Estimated by a model fitted to DFT

According to surrogate r2SCAN+rVV10, MgSc2S4 (110) (Fd-3m) with a W (110) (Im-3m) overlayer (remark: this method failed a lab check: work of separation) has a work of separation per unit area of 1.7 J m-2.